Estimates, from a fitted model

# ML-estimated Young's modulus [gigapascals]; ML-estimated melting point [kelvin]; ML-estimated Debye temperature [K]
Ba6LaPb3: 30.8 1239 128
Cu₂Ga₀.₀₂Ge₀.₉₈Se₃ (Imm2, No. 44): 58 971 247
MnIn: 99 1173 278
Ta0.6Fe0.4: 264 2060 328
Hf0.99Zr0.01 (P63/mmc): 142 2436 245
C1 Tl1 W2: 201 2005 266
TmMn4Si2 (P42/mnm): 185 1630 441
Al2 C3 N2 Ti3: 363 2244 794
Ni1 Pb2 (P6₄22, No. 181): 68 808 168
Li₀.₀₁Mg₂.₉₉Sb₂: 39.8 1256 228
Ti₀.₂₆V₀.₇₄C: 474 2988 947
HfNbV: 91 1864 208
As1 Mg1: 76 1315 323
Nb₅HC₆: 477 2961 752
Ti₀.₃₉W₀.₆₁C: 514 3057 638
Ag₀.₉Cu₀.₁: 92 1182 235